compound  space group  method  remark  estimated band-gap energy [eV]
tetragonal Zr<sub>4</sub>Rh  I4/m  ML-DFT (r2SCAN)  -  0.00
rhombohedral ordered Si<sub>1.8</sub>Ge<sub>1.2</sub>N<sub>4</sub>  R-3m  ML-r2SCAN+rVV10  -  2.98
orthorhombic La<sub>2</sub>Cu<sub>2</sub>Al  Cmce  ML-DFT (r2SCAN)  -  0.00
Pr5GeBi2  Pbam  ML-r2SCAN+rVV10  4f levels left out  0.00